Surrogate-model predictions.

Calculations on SrCu3(P2O7)2 in P-3 (at 300 K) with ML-r2SCAN+U yield a median mean free path of heat carriers of 13.9 nm.
With ML-DFT-r2SCAN, we obtain for tetragonal Lu2O2(O2) in #84 (absolute temperature 300 K) a median mean free path of heat carriers of 58 nm.